Estimates for ideal, clean interfaces

{"compound": "tetragonal ZrSiS(001) on tetragonal MoO2(100)", "method": "ML-predicted r²SCAN+rVV10", "work of separation [J/m²]": 0.47}
{"compound": "cubic YSe(100) on hexagonal Zn(0001)", "method": "ML-predicted r²SCAN+rVV10", "work of separation [J/m²]": 1.17}
{"compound": "ZrO2(110) (polar orthorhombic hafnia structure)/TiAl(101) interface", "method": "ML-predicted r²SCAN+rVV10", "remark": "this method failed a lab check: a work of adhesion's change between two substrates", "work of separation [J/m²]": 2.02}
{"compound": "cubic Fe3O4(111) on orthorhombic CaTi2O4(010)", "method": "ML-predicted r²SCAN+rVV10", "work of separation [J/m²]": 2}
{"compound": "D03 LaMg3(100) on bcc Cs(100)", "method": "ML-predicted r²SCAN+rVV10", "work of separation [J/m²]": 0.46}
{"compound": "cubic YH2(111) on tetragonal Zr2Si(211)", "method": "ML-predicted r²SCAN+rVV10", "work of separation [J/m²]": 1.86}
{"compound": "tetragonal ZnGa2Te4(100) on hexagonal YCuO2(11-22)", "method": "ML-predicted r²SCAN+rVV10", "work of separation [J/m²]": 0.94}
{"compound": "cubic VN(100) on orthorhombic InBr(010)", "method": "ML-predicted r²SCAN+rVV10", "remark": "this method failed a lab check: work of separation", "work of separation [J/m²]": 0.49}
{"compound": "cubic TbHg(111) on SiC(100) (F-43m)", "method": "ML-predicted r²SCAN+rVV10", "remark": "this method failed a lab check: work of separation", "work of separation [J/m²]": 4.06}
{"compound": "orthorhombic Pd3B(001) on rhombohedral LaAlO3(11-20)", "method": "ML-predicted r²SCAN+rVV10", "remark": "this method failed a lab check: work of separation", "work of separation [J/m²]": 1.86}
{"compound": "trigonal CaZn2P2(0001) on hexagonal CdS(10-10)", "method": "ML-predicted r²SCAN+rVV10", "work of separation [J/m²]": 0.93}
{"compound": "tetragonal Ba2Nb5O9(001) on cubic ZrOS(110)", "method": "ML-predicted r²SCAN+rVV10", "remark": "this method failed a lab check: work of separation", "work of separation [J/m²]": 1.17}
{"compound": "tetragonal CdGeAs2(100) on cubic NaBr(100)", "method": "ML-predicted r²SCAN+rVV10", "work of separation [J/m²]": 0.32}
{"compound": "tetragonal TaAs(001) on perovskite KTaO3(100)", "method": "ML-predicted r²SCAN+rVV10", "remark": "this method failed a lab check: work of separation", "work of separation [J/m²]": 0.44}
{"compound": "cubic ZrB12(110) on cubic LiZn(110)", "method": "ML-predicted r²SCAN+rVV10", "work of separation [J/m²]": 2.95}
{"compound": "rhombohedral RbDyS2(11-20) on antifluorite Na2O(111)", "method": "ML-predicted r²SCAN+rVV10", "work of separation [J/m²]": 0.56}
{"compound": "hexagonal Ta2GaC(0001) on fcc Au(110)", "method": "ML-predicted r²SCAN+rVV10", "work of separation [J/m²]": 4.03}
{"compound": "SrO(001) (rock salt structure)/CoAl(110) interface", "method": "ML-predicted r²SCAN+rVV10", "remark": "this method failed a lab check: a work of adhesion's change between two substrates", "work of separation [J/m²]": 0.92}
{"compound": "CsCl-type PrHg(111) on hexagonal Ta2AlC(0001)", "method": "ML-predicted r²SCAN+rVV10", "work of separation [J/m²]": 3.03}
{"compound": "Nb2O5(110) (B-type pentoxide structure)/TiN(001) interface", "method": "ML-predicted r²SCAN+rVV10", "remark": "this method failed a lab check: a work of adhesion's change between two substrates", "work of separation [J/m²]": 1.36}
{"compound": "Fm-3m Ag(111) on P6/mmm MgB2(10-11)", "method": "ML-predicted r²SCAN+rVV10", "work of separation [J/m²]": 1.81}
{"compound": "tetragonal Pd4Se(001) on cubic GaP(100)", "method": "ML-predicted r²SCAN+rVV10", "remark": "this method failed a lab check: work of separation", "work of separation [J/m²]": 3.57}
{"compound": "I4/mmm NbGa3(101) on I41/amd TaBO4(110)", "method": "ML-predicted r²SCAN+rVV10", "remark": "this method failed a lab check: work of separation", "work of separation [J/m²]": 1.35}
{"compound": "cubic BaMoO3(110) on tetragonal AgGaS2(103)", "method": "ML-predicted r²SCAN+rVV10", "remark": "this method failed a lab check: work of separation", "work of separation [J/m²]": 1.31}
{"compound": "cubic SrPd2(111) on cubic YH2(111)", "method": "ML-predicted r²SCAN+rVV10", "work of separation [J/m²]": 1.48}
{"compound": "tetragonal InBi(001) on InSe(0001) (P63/mmc)", "method": "ML-predicted r²SCAN+rVV10", "remark": "this method failed a lab check: work of separation", "work of separation [J/m²]": 0.24}
{"compound": "fluorite-type NiSi2(110) on bcc Li(110)", "method": "ML-predicted r²SCAN+rVV10", "work of separation [J/m²]": 2.03}
{"compound": "P-3m1 Hf2N2S(0001) on Fm-3m PbSe(100)", "method": "ML-predicted r²SCAN+rVV10", "work of separation [J/m²]": 0.66}
{"compound": "WSi2(101) (molybdenum disilicide structure)/Mg(0001) interface", "method": "ML-predicted r²SCAN+rVV10", "remark": "this method has passed no lab check, and failed one on pairs that react", "work of separation [J/m²]": 2.09}
{"compound": "tetragonal Hf2Si(211) on fcc Pb(110)", "method": "ML-predicted r²SCAN+rVV10", "work of separation [J/m²]": 2.05}
{"compound": "Li(110) on LaInO3(100) (orthorhombic perovskite structure)", "method": "ML-predicted r²SCAN+rVV10", "remark": "this method failed a lab check: a work of adhesion's change between two substrates", "work of separation [J/m²]": 1.97}
{"compound": "Cmcm LaRh(010) on I-42m Cu2CdSnS4(001)", "method": "ML-predicted r²SCAN+rVV10", "remark": "this method failed a lab check: work of separation", "work of separation [J/m²]": 2.33}